Rough figures, taken from calculations and perturbed at random.

The approximate HSE06 hybrid DFT result for the binding energy (positive if they attract) (between neutral defects) of interstitial N next to interstitial N in wurtzite GaN (P63mc) is about 1.48 eV.
Within the approximate HSE06 hybrid DFT approximation, the binding energy (positive if they attract) (between neutral defects) for the Zn_Al-Ga_Al complex in sapphire (Al2O3) takes the value about 0.19 eV.
With the approximate HSE06 hybrid DFT functional, the binding energy (positive if they attract) (between neutral defects) for the H_i-N_O complex in argutite (GeO2) works out to 4.00 eV.
The binding energy (positive if they attract) (between neutral defects) for a vacancy of Be next to interstitial H in wurtzite BeO (P63mc), according to approximate HSE06 hybrid DFT, is about 6.86 eV.
Approximate HSE06 hybrid DFT puts the binding energy (positive if they attract) (between neutral defects) for Mg on Si's site next to interstitial O in beta-Si3N4 (P63/m) (remark: Mg_Si–O_i(0) can rearrange into a lower defect; Mg_Si–O_i can rearrange into a lower defect) at about 1.49 eV.
With exchange and correlation described by approximate HSE06 hybrid DFT, the binding energy (positive if they attract) (between neutral defects) for the Ga_Al-Ga_Al complex in α-Al2O3 (R-3c) is 0.2 eV.
Using approximate HSE06 hybrid DFT, we find that the binding energy (positive if they attract) (between neutral defects) for the Zr_Al-C_O complex in alpha-Al2O3 (R-3c) is about 3.7 eV.
In the case of the F_O-F_O complex in cassiterite (SnO2), the binding energy (positive if they attract) (between neutral defects) from approximate HSE06 hybrid DFT is 0.07 eV.
Q: What is the approximate HSE06 hybrid DFT binding energy (positive if they attract) (between neutral defects) for the Sn_Ga-Sc_Ga complex in GaN? A: -0.09 eV.
